# Neural-network predictions for materials that may not exist (not calculations)

Calculations on monolayer PtS2 on Sb(01-12) with ML-r²SCAN+rVV10 yield a work of adhesion W_adh for rigid separation of 0.39 J/m^2.